# Surrogate-model predictions for materials that may not exist (not calculations)

We ran an ML model of a calculation of effective masses (r2SCAN on HSE06's structure, without spin-orbit coupling) on Ca3Ga4O9 in Cmm2, orthorhombic and found that its direction-averaged hole mass is 8.1 m₀.